Estimates, from a fitted model

For each compound: ML-estimated band gap [electron volts]; ML-estimated enthalpy of formation ΔH_f [eV/atom]; ML-estimated volume per atom [Å³]; ML-estimated Debye characteristic temperature [kelvins]
CaTmFeCuO5 | 1.50 -2.52 11.4 440
BiSCl0.18Br0.82 | 1.88 -0.60 26 150
Rb3Nb2PSe11 | 1.54 -0.84 30 160
Sr2ZnSn2Pb4Se9 | 1.08 -0.88 28 190
Co2NCl0.44Br0.56 | 1.99 -0.33 15.1 260
Ge0.6Si0.4Se2 | 2.33 -0.44 27 200
cesium sodium cobalt oxide (Cs2Na4Co2O5) | 1.77 -1.48 17.3 270
RbErZnO3 | 4.37 -2.66 15.5 340
Ba2YCoCu2O7 | 1.23 -2.25 13.6 380
gallium aluminum oxide (Ga1.94Al0.06O3) | 5.03 -2.30 10.4 560
aluminum manganese nitride (Al0.8Mn0.2N) | 3.65 -1.39 10.7 760
rubidium hafnium selenide (Rb2HfSe3) | 1.95 -1.53 33 150
RbZrAgSe3 | 1.16 -1.22 27 180
Bi2Te1.1Se1.9 | 0.24 -0.24 30 170
Sn2Sb2Se5 (#164) | 0.76 -0.37 27 190
Na2ZrTeO6 | 3.64 -2.32 11.9 580
Li0.98K0.02H2AsO3 | 5.30 -1.45 11.5 320
KNb2PO10 | 3.29 -2.49 15.0 390
cesium potassium iron chloride (Cs2KFeCl6) | 2.22 -1.87 30 170
BiNb0.82Sb0.18O4 | 3.01 -2.09 13.6 330
Fe2O2.95F0.05 | 2.20 -1.72 10.1 580
Ca2ZnTeO6 | 4.27 -2.37 11.8 470
K3Li6B9Bi2O21 | 3.68 -2.37 11.7 400
BaFePPtO7 | 1.94 -2.10 13.3 340